Surrogate-model predictions

rhombohedral GeTe(11-20) deposited on orthorhombic K2Se3(100) / ML-estimated r2SCAN+rVV10 / work of separation: 0.54 J/m²
orthorhombic Zn2SnO4(101) [spinel (111)] deposited on orthorhombic BaCO3(001) / ML-estimated r2SCAN+rVV10 / work of separation: 1.39 J/m²
Pt(111)/Si-terminated CoSi(111) interface / ML-estimated r2SCAN+rVV10 (remark: this method has passed no lab check, and failed one on pairs that react) / work of separation: 3.99 J/m²
hexagonal NdGa2(0001) deposited on tetragonal TaO2(100) / ML-estimated r2SCAN+rVV10 / work of separation: 1.88 J/m²
Pm-3m TmMg(100) on I4/mmm BaO2(110) / ML-estimated r2SCAN+rVV10 (remark: this method failed a lab check: work of separation) / work of separation: 4.39 J/m²
PuBr3-type DyCl3(010) deposited on monoclinic Bi2In4S9(100) / ML-estimated r2SCAN+rVV10 / work of separation: 0.19 J/m²
hexagonal NdGa2(0001) deposited on monoclinic ScAl3N4(010) [wurtzite (11-20)] / ML-estimated r2SCAN+rVV10 (remark: this method failed a lab check: work of separation) / work of separation: 1.9 J/m²
cubic FeRh(100) deposited on orthorhombic BaCeO3(001) / ML-estimated r2SCAN+rVV10 (remark: this method failed a lab check: work of separation) / work of separation: 2 J/m²
Fm-3m Co(111) on R-3m BaGeF6(01-12) / ML-estimated r2SCAN+rVV10 (remark: this method failed a lab check: work of separation) / work of separation: 0.51 J/m²
RuAl(110)/Zr-terminated ZrB2(0001) interface / ML-estimated r2SCAN+rVV10 (remark: this method has passed no lab check, and failed one on pairs that react) / work of separation: 4.71 J/m²
cubic YPt3(111) deposited on monoclinic ZnWO4(110) / ML-estimated r2SCAN+rVV10 (remark: this method failed a lab check: work of separation) / work of separation: 1.73 J/m²
cubic InP(110) deposited on tetragonal CdGeAs2(101) / ML-estimated r2SCAN+rVV10 / work of separation: 0.76 J/m²
NiAs-type RhTe(10-10) deposited on cubic SiGe(110) / ML-estimated r2SCAN+rVV10 (remark: this method failed a lab check: work of separation) / work of separation: 2.12 J/m²
α-Ta(111) deposited on tetragonal Ga2Te5(100) / ML-estimated r2SCAN+rVV10 (remark: this method failed a lab check: work of separation) / work of separation: 3.28 J/m²
orthorhombic ThSe2(100) deposited on stannite Cu2CdSnTe4(001) / ML-estimated r2SCAN+rVV10 / work of separation: 0.35 J/m²
cubic Nb3Sn(110) deposited on cubic LaPd3(111) / ML-estimated r2SCAN+rVV10 / work of separation: 3.24 J/m²
α2-Ti3Al(0001) deposited on cubic AcH2(111) / ML-estimated r2SCAN+rVV10 / work of separation: 2.22 J/m²
cubic LaZn(110) deposited on cubic CdF2(110) / ML-estimated r2SCAN+rVV10 (remark: this method failed a lab check: work of separation) / work of separation: 2.34 J/m²
Pm-3m ZrRu(110) on C2/m Ga2O3(100) / ML-estimated r2SCAN+rVV10 (remark: this method failed a lab check: work of separation) / work of separation: 1.74 J/m²
cubic LuPd(110) deposited on rhombohedral BaSiF6(10-10) / ML-estimated r2SCAN+rVV10 (remark: this method failed a lab check: work of separation) / work of separation: 0.61 J/m²
fluorite-type NiSi2(111) deposited on cubic HfC(100) / ML-estimated r2SCAN+rVV10 / work of separation: 2.44 J/m²
P4/nmm CaHI(001) on Fd-3m Ge(100) / ML-estimated r2SCAN+rVV10 / work of separation: 0.32 J/m²
cubic VN(100) deposited on cubic SrO(100) / ML-estimated r2SCAN+rVV10 (remark: this method failed a lab check: work of separation) / work of separation: 0.75 J/m²
α-Al(111) deposited on orthorhombic PdSi(011) / ML-estimated r2SCAN+rVV10 / work of separation: 1.94 J/m²
cubic Pr2O3(110) deposited on TiSi2-type RuAl2(111) / ML-estimated r2SCAN+rVV10 / work of separation: 1.75 J/m²
hexagonal LaGa2(10-12) deposited on orthorhombic FeAl3Si2(001) / ML-estimated r2SCAN+rVV10 / work of separation: 2.63 J/m²
rhombohedral AlF3(10-14) deposited on cubic Ge(110) / ML-estimated r2SCAN+rVV10 / work of separation: 0.5 J/m²
Pt3Sn(111)/B-terminated AlB2(0001) interface / ML-estimated r2SCAN+rVV10 (remark: this method has passed no lab check, and failed one on pairs that react) / work of separation: 2.27 J/m²
cubic NiMnSb(111) deposited on tetragonal BAsO4(100) / ML-estimated r2SCAN+rVV10 (remark: this method failed a lab check: work of separation) / work of separation: 1.81 J/m²
tetragonal FePt(100) deposited on cubic LaPt2(111) / ML-estimated r2SCAN+rVV10 / work of separation: 3.32 J/m²
C2/m Ta2Te3(20-1) on I4/mmm Sr4P2O(001) / ML-estimated r2SCAN+rVV10 (remark: this method failed a lab check: work of separation) / work of separation: 0.63 J/m²
D022 NbGa3(001) deposited on A15 Nb3Au(100) / ML-estimated r2SCAN+rVV10 / work of separation: 3.83 J/m²